ZnxCd1−xSe (x = 0.6875)/In0.3125Ga0.6875As0.125P0.875 interface grown on Al0.5Ga0.5As(001) by ML-HSE06+SOC (remark: this method failed a lab check) => electron barrier from the first layer into the second 0.35 eV
GaSb/CdTe interface grown on MgTe(110) by ML-HSE06+SOC (remark: this method failed a lab check) => electron barrier from the first layer into the second 0.50 eV
In0.1875Ga0.8125As0.1875P0.8125/AlAs1−xPx (x = 0.75) interface grown on GaAs(110) by ML-HSE06+SOC (remark: this method failed a lab check) => electron barrier from the first layer into the second -0.29 eV
GaAs0.3125Sb0.6875/Al0.4375Ga0.5625As on GaAs(001) by ML-HSE06+SOC (remark: this method failed a lab check) => electron barrier from the first layer into the second 0.15 eV